ML-DFT-r2SCAN predicts that amorphous HfAlSrO<sub>x</sub>N<sub>y</sub> (Hf:Al:Sr = 84:14:2, O:N = 71:29) (remark: a learned potential made the glass) has a static dielectric constant of 20.7. ML-r²SCAN+U predicts that CsVF<sub>3</sub> in P6<sub>3</sub>mc (remark: without LO-TO splitting) has a highest zone-center phonon of 480 cm-1.